All values below are estimates from a machine-learned model of what the named method would give, not calculations or measurements. Some random noise has been added.

Estimated defect-pair binding energy for interstitial H paired with interstitial S at nearest-neighbour distance in Ge (Fd-3m) (remark: all defects neutral) (ML-estimated HSE06): 0.9 eV.
For reference, the ML-estimated HSE06 total neutral-cluster binding energy for a vacancy with one Mg and three Se on neighbouring lattice sites in silicon is 9.7 eV.
Question: For the vacancy-dopant cluster SbSiV in germanium (remark: all defects neutral), what is the total vacancy-dopant binding energy in ML-estimated HSE06? Answer: 1.1 eV.
Modelling the Sc-on-Ge substitution as a nearest neighbour of a single Br atom replacing Ge in SiGe, ordered as zinc blende (the real alloy is random) with ML-estimated HSE06, one finds that the pair dissociation energy (energy needed to split the neutral pair into isolated neutral defects) is about 0.86 eV.
According to ML-estimated HSE06, the interstitial-to-cluster binding energy for silicon containing an interstitial Zn atom attached to a vacancy decorated with three P on adjacent substitutional sites (remark: all defects neutral) equals 5.1 eV.
The ML-estimated HSE06 data give the binding energy (cost of moving the two defects far apart, all species neutral) for the nearest-neighbour pair of a substitutional La atom and the Re_Ge substitutional defect in germanium as about 2.0 eV.
The ML-estimated HSE06 data give the binding energy (separated minus paired, all defects neutral) for the first-neighbour pair formed by Pd on a host lattice site and Sn at a site normally held by Si in Si (Fd-3m) as 0.5 eV.
The pair binding energy for the nearest-neighbour configuration of a vacancy left by a missing Ge atom and one C atom in place of a host Ge atom in SiGe (F-43m) (remark: all defects neutral), according to ML-estimated HSE06, is about 0.2 eV.
